formula, functional, remark, ΔE_f [eV per atom]
amorphous Ge24Sb6S70, ML-r2SCAN+D3, a learned potential made the glass, -0.2
"amorphous germanium-silicon-arsenic-tellurium-selenium (26 at.% Ge, 12 at.% Si, 15 at.% As, 42 at.% Te and 5 at.% Se)", ML-r2SCAN+D3, a learned potential made the glass, 0.0
a-Ta-Si-Y-Al-O (cation ratio Ta:Si:Y:Al = 38:38:15:9), ML-r2SCAN, a learned potential made the glass, -3.1
"amorphous antimony-selenium-sulfur (23 at.% Sb, 43 at.% Se and 34 at.% S)", ML-r2SCAN+D3, a learned potential made the glass, 0.0